Properties predicted by machine learning for possibly hypothetical materials:

With ML-r2SCAN+rVV10, we obtain for PaPSe4 in C2/m a valence-band separation Ev1 − Ev2 of 0.316 eV.
With ML-r²SCAN, we obtain for Ag2Cd2Ca4GeO9 in P63/mmc a valence-band separation Ev1 − Ev2 of 0.001 eV.
Calculations on CaGa2Br8 in C2/m with ML-r2SCAN+rVV10 yield a valence-band separation Ev1 − Ev2 of 0.005 eV.
With ML-r²SCAN, we obtain for CrYTe2P2 in C2 a valence-band separation Ev1 − Ev2 of 0.255 eV.